Output of a DFT surrogate for real and hypothetical materials (not simulated directly)

## Pa-3 SrN2O6(100) on P2/c ScNbO4(010)
ML-r²SCAN+rVV10 with HSE06 band edges results
hole barrier from SrN2O6 into ScNbO4: -1.05 eV

## Pmc21 AlGaN2(100) [wurtzite (11-20)] on Pm-3m SrTiO3(110)
ML-r²SCAN+rVV10 with HSE06 band edges results
hole barrier from AlGaN2 into SrTiO3: 1.36 eV

## SrO (100) (Fm-3m)/La2TiO5 (001) (Pnma)
ML-r²SCAN+rVV10 with HSE06 band edges results
hole barrier from SrO into La2TiO5: 0.46 eV

## CaZrO3 (010) (Pnma)/CaZrO3 (001) (Pnma), lattice match 2
ML-r²SCAN+rVV10 with HSE06 band edges results
hole barrier from the film into the substrate: -0.05 eV

## BeO2H2 (011) (P2_12_12_1)/SiO2 (10-10) (P3_221)
ML-r²SCAN+rVV10 with HSE06 band edges results
hole barrier from BeO2H2 into SiO2: 0.58 eV

## InPO4 (001) (Cmcm)/AlP (110) (F-43m), lattice match 4
ML-r²SCAN+rVV10 with HSE06 band edges results
hole barrier from InPO4 into AlP: -1.72 eV

## SrF2 (111) (Fm-3m)/Sr2Ta2O7 (010) (Cmcm)
ML-r²SCAN+rVV10 with HSE06 band edges results
hole barrier from SrF2 into Sr2Ta2O7: -2.06 eV

## Fm-3m AgBr(100) on Fm-3m Rb2SnCl6(111)
ML-r²SCAN+rVV10 with HSE06 band edges results
hole barrier from AgBr into Rb2SnCl6: 2.48 eV

## Cu2SnS3 (010) (Cc)/TiO2 (101) (I4_1/amd)
ML-r²SCAN+rVV10 with HSE06 band edges results
hole barrier from Cu2SnS3 into TiO2: 2.83 eV

## RbCaF3 (100) (Pm-3m)/PbTiO3 (100) (Pm-3m)
ML-r²SCAN+rVV10 with HSE06 band edges results
hole barrier from RbCaF3 into PbTiO3: -3.61 eV

## Sm2O2Te (101) (I4/mmm)/ZnSe (100) (F-43m)
ML-r²SCAN+rVV10 with HSE06 band edges results
remark: 4f levels left out
hole barrier from Sm2O2Te into ZnSe: 0.46 eV

## AgGaS2 (110) (I-42d)/Ag2ZnSiS4 (010) (Pc)
ML-r²SCAN+rVV10 with HSE06 band edges results
hole barrier from AgGaS2 into Ag2ZnSiS4: 0.31 eV

## LiF (100) (Fm-3m)/Ga2O3 (100) (C2/m)
ML-r²SCAN+rVV10 with HSE06 band edges results
hole barrier from LiF into Ga2O3: -2.40 eV

## Ca2Ge (100) (Pnma)/CaMg2Bi2 (0001) (P-3m1)
ML-r²SCAN+rVV10 with HSE06 band edges results
hole barrier from Ca2Ge into CaMg2Bi2: -0.13 eV

## Nd2O3 (0001) (P-3m1)/CdSe (10-10) (P6_3mc)
ML-r²SCAN+rVV10 with HSE06 band edges results
remark: 4f levels left out
hole barrier from Nd2O3 into CdSe: -1.22 eV

## Pnma SrHfO3(001) on Pnma PbBi2S4(001), fit 3
ML-r²SCAN+rVV10 with HSE06 band edges results
hole barrier from SrHfO3 into PbBi2S4: -1.85 eV